Note: every value here is a machine-learned estimate of the named method's result; none was calculated or measured. Some random noise has been added.

For vanadium on Zn's site next to interstitial B in ZnTe (F-43m), ML-estimated HSE06 gives the binding energy (positive if they attract) (between neutral defects) as about 2.33 eV.
Question: For Au on Al's site next to Br on As's site in zinc-blende AlAs (F-43m), what is the association energy (energy released on pairing) for neutral pair from neutral constituents in ML-estimated HSE06? Answer: 2.61 eV.
Modelling the Si_W–Ca_W center in 2H-tungsten(IV) sulfide with ML-estimated HSE06, one finds that the association energy (positive if bound) for neutral defects is about 0.5 eV.
Result for Y on Ge's site next to interstitial Pd in alpha-quartz GeO2 (P3121), ML-estimated HSE06 level, binding energy (positive if they attract) (between neutral defects): about 4.9 eV.
For reference, the ML-estimated HSE06 association energy (neutral defects, energy cost of separating the pair) for interstitial Hf next to interstitial vanadium in alpha-SnO (P4/nmm) is about 0.1 eV.
The entry for the Re-O pair (Re_Hf–Oᵢ) in o-hafnium dioxide (Pca2₁) records the ML-estimated HSE06 Eb (neutral pair from neutral constituents, positive means attraction) as 2.0 eV.
Checked the ML-estimated HSE06 association energy (neutral defects, energy released on pairing) for a Ru–O defect pair (Ru_i–O_As) in zinc-blende boron monoarsenide and got 2.7 eV.
With exchange and correlation described by ML-estimated HSE06, the association energy (energy released on pairing) for neutral pair from neutral constituents for a substitutional As impurity at the O site neighboring the Pd interstitial in antiferrodistortive SrTiO3 is 3.3 eV.
Method: ML-estimated HSE06; property: binding energy of the complex (neutral pair from neutral constituents, positive = bound); structure: a manganese interstitial defect paired with a selenium-on-carbon substitution (Mn_i–Se_C) in 3C-carborundum (F-43m, no. 216); value: about 0.1 eV.
Based on ML-estimated HSE06, the binding energy (positive if they attract) (between neutral defects) for the (Ag_i + Mn_i) complex in cubic diamond (C) is estimated at 3.77 eV.
Result for the rhenium-niobium pair (Re_Al–Nbᵢ) in 2H-AlN, ML-estimated HSE06 level, binding energy (positive if they attract) (between neutral defects): 2.2 eV.
The ML-estimated HSE06 value of the Eb (neutral defects, isolated defects minus complex) for the (C(As) + Co(B)) complex in zincblende boron monoarsenide is 1.5 eV.
Checked the ML-estimated HSE06 complex binding energy (neutral pair from neutral constituents, positive means attraction) for As on Se's site next to Si on Zn's site in zinc-blende ZnSe (F-43m) and got 3.12 eV.
